Compound  Space group  Theory  Resistivity–mean free path product along the worst axis [×10⁻¹⁶ Ω m²]
monoclinic CuCoSc2  P2_1/m  ML-r2SCAN  31.9
monoclinic PtCoNbTi3  Pm  ML-r2SCAN  29.5
orthorhombic Ga3Mg2Cu  Fddd  ML-r2SCAN  16.6
monoclinic Pd4CoNi  C2/m  ML-r2SCAN  11.8
Mg2Zn2Cu3  C2/m  ML-r2SCAN  11.7
orthorhombic In3ZnMg2La9  Pmmm  ML-r2SCAN  39.4
monoclinic Tb15Sb3Te14Se2  C2/m  ML-r²SCAN+rVV10  43.9
monoclinic Ga2In3Sr4  C2/m  ML-r2SCAN  71
Sr4Cu3Pd  Cm  ML-r2SCAN  33.8
monoclinic Cu2Fe2Zr3P4  C2  ML-r2SCAN  66
MnIrHfGa  Cm  ML-r2SCAN  42.2
Ca6Zn4Cu9Au3  P42/mmc  ML-r2SCAN  23.3
monoclinic Sc6SiY2Te3  C2/m  ML-r2SCAN  46.2
orthorhombic IrCoMnNb  Pmmm  ML-r2SCAN  17.3
orthorhombic Ni4Al10Sc5Hf  Imm2  ML-r2SCAN  64
rhombohedral PtAg4Ni8Ta2S2  R3  ML-r2SCAN  61